Estimated by a model fitted to DFT

MAX-phase Ti2GaN(10-10)/rhombohedral GeTe(11-20) stack by ML-predicted r2SCAN+rVV10 (remark: this method failed a lab check: work of separation) -> interfacial work of separation 1.25 J/m²
hexagonal Re(0001)/cubic Mg2Sn(110) stack by ML-predicted r2SCAN+rVV10 (remark: this method failed a lab check: work of separation) -> interfacial work of separation 2.48 J/m²